Estimated by a model fitted to DFT

estimated r²SCAN+rVV10 gives Fd-3m LaRh2(100) on I41/a BaWO4(112) (remark: this method failed a lab check: work of separation) an interfacial work of separation of 1 J m⁻².

estimated r²SCAN+rVV10 predicts that P63/mmc PtSn(10-10) on Pm-3m SrHg(110) has an interfacial work of separation of 2 J m⁻².

estimated r²SCAN+rVV10 predicts that P63/mcm Hf5Si3(10-11) on P63/mmc Pm(0001) has an interfacial work of separation of 2.6 J m⁻².

estimated r²SCAN+rVV10 gives MnBi (10-10) grown on ThRh3 (100) an interfacial work of separation of 3.4 J m⁻².

estimated r²SCAN+rVV10 gives HfB2 (10-11) grown on AcCl3 (10-10) (remark: this method failed a lab check: work of separation) an interfacial work of separation of 0.5 J m⁻².

estimated r²SCAN+rVV10 predicts that P4/mmm BaNb4O6(001) on F-43m NbFeSb(100) (remark: this method failed a lab check: work of separation) has an interfacial work of separation of 1.7 J m⁻².

estimated r²SCAN+rVV10 gives V3B4 (001) grown on Ni3Si (110) an interfacial work of separation of 5.4 J m⁻².

estimated r²SCAN+rVV10 gives ZrRu (110) grown on Hf5Ge3 (10-10) an interfacial work of separation of 4.4 J m⁻².

estimated r²SCAN+rVV10 gives Mo2C (010) grown on LaRu2 (111) an interfacial work of separation of 3.7 J m⁻².

estimated r²SCAN+rVV10 gives Cmcm CrB(111) on Pm-3m SrMg(100) an interfacial work of separation of 2.3 J m⁻².

estimated r²SCAN+rVV10 predicts that ScB2 (0001) grown on NdAlO3 (0001) (remark: this method failed a lab check: work of separation) has an interfacial work of separation of 2.3 J m⁻².

estimated r²SCAN+rVV10 gives Ag (111) on V2C (110) (remark: this method has passed no lab check, and failed one on pairs that react) an interfacial work of separation of 2.5 J m⁻².